Every entry in this file is a machine-learned estimate of what the listed functional would return, not a calculated or measured result. Some random noise has been added.

The segregation energy (negative when the best interface site is more stable than a site inside the semiconductor) obtained with ML-estimated r2SCAN meta-GGA for interstitial aluminum at the interface that Si(111) forms with ZrGe (remark: an idealized interface) is -2.58 eV.
With ML-estimated r2SCAN meta-GGA, the best-site segregation energy (interface minus semiconductor interior) for interstitial scandium at the Si(001) face beneath a layer of TaPt2 (remark: an idealized interface) is about -2.42 eV.
At the ML-estimated r2SCAN meta-GGA level, the dopant segregation energy (positive if the dopant prefers the semiconductor interior to every interface site) for selenium at a site normally held by Si sitting between the Nb3Ge film and the SiGe(110) surface (remark: an idealized interface) is about -2.22 eV.
For bismuth on the Si sublattice at the Si(110) face beneath a layer of Pt (remark: an idealized interface), the segregation energy (dopant energy at the best interface site minus that inside the semiconductor) at the ML-estimated r2SCAN meta-GGA level of theory is -1.7 eV.
Applied to an extra zirconium atom between lattice sites at the interface of Ge(001) with an overlayer of a-TiZrO4 (remark: an idealized interface; a learned potential made the glass), ML-estimated r2SCAN meta-GGA gives the segregation energy as -4.1 eV.
For a single palladium interstitial located at the Si(111)/Sr boundary (remark: an idealized interface), the segregation energy (energy change on moving the dopant from inside the semiconductor to its most stable interface site) expected from ML-estimated r2SCAN meta-GGA is about -1.9 eV.
ML-estimated r2SCAN meta-GGA puts the dopant segregation energy (best interface site relative to the semiconductor interior, negative if the interface is preferred) for the HfGe/Si(001) heterointerface hosting substitutional carbon on the Si site (remark: an idealized interface) at -1.2 eV.
[ML-estimated r2SCAN meta-GGA] The segregation energy (final minus initial energy as the dopant leaves the semiconductor interior for the best interface site) for an interstitial chromium atom placed at the Nb3Au2-on-Ge(111) interface (remark: an idealized interface) is -2.5 eV.
In the ML-estimated r2SCAN meta-GGA description of an interface between Ga (α-gallium) and Ge(001) containing an interstitial titanium atom (remark: an idealized interface), the segregation energy (best interface site versus semiconductor bulk, negative values favour pile-up) is -2.8 eV.
The ML-estimated r2SCAN meta-GGA segregation energy (final minus initial energy as the dopant leaves the semiconductor interior for the best interface site) for beryllium occupying one Ge site at the junction of a-TiZrO4 and Ge(001) (remark: an idealized interface; a learned potential made the glass) is -2.4 eV.
If ML-estimated r2SCAN meta-GGA is used for the indium-on-Si substitution at the boundary between Si(110) and a film of NbGe2 (CrSi2 type) (remark: an idealized interface), the resulting interface segregation energy (referenced to the dopant inside the semiconductor, negative if the best interface site attracts it) is -1.56 eV.
The predicted bulk-to-interface segregation energy for one nitrogen atom in place of a host Ge atom located at the Ge(110)/Rh boundary (remark: an idealized interface), using ML-estimated r2SCAN meta-GGA, is -1.8 eV.
Using ML-estimated r2SCAN meta-GGA, we find that the interface segregation energy (referenced to the dopant inside the semiconductor, negative if the best interface site attracts it) for an interstitial platinum atom at an interface site in the W/Si(110) stack (remark: an idealized interface) is -2.22 eV.
Going by ML-estimated r2SCAN meta-GGA, the dopant segregation energy (best interface site relative to the semiconductor interior, negative if the interface is preferred) for a single titanium interstitial placed at the PdAs2-on-Si(001) interface (remark: an idealized interface) should be -2.19 eV.
The ML-estimated r2SCAN meta-GGA prediction for the best-site segregation energy (interface minus semiconductor interior) of an interstitial gold atom at the interface that Si(001) forms with Ni4B3 (remark: an idealized interface) is -3.4 eV.
